Properties predicted by machine learning (not calculations):

ML-HSE gives ZnSeO3 [Pnma] an estimated band gap of 5.24 eV.